# Approximate values from a learned model

1. AgAcPoS (R-3m): ML-HSE06 estimated VBM–CBM gap 1.65 eV